Learned estimates of DFT results for possibly hypothetical materials (not simulated directly)

Compound & Space group & Method & Shear modulus G [GPa] \\
\hline
PaUTi & P63/mmc & ML-r2SCAN meta-GGA & 76 \\
Sr12MgNi3O20 & Cm, No. 8 & ML-r2SCAN meta-GGA & 55 \\